According to ML-r2SCAN+rVV10, the (0 0 1) surface of Al1 P7 S15 Se1 (space group I4̄2m) (from the bulk band edges) has an ionization potential of 6.24 eV.
According to ML-r2SCAN, the (1 1 0) surface of Er-Au-Os compound Er₂Au₉Os₃ (space group Cmcm) has an adsorption energy of O by r2SCAN of -0.02 eV.